Rough figures, taken from calculations and perturbed at random

formula & space group & system & functional & location of ε(0/-1) above the valence band edge [eV] \\
\hline
monoclinic ZrO2 & P21/c & Si on Zr's site next to Y on Zr's site & approximate HSE06 & 0.56 \\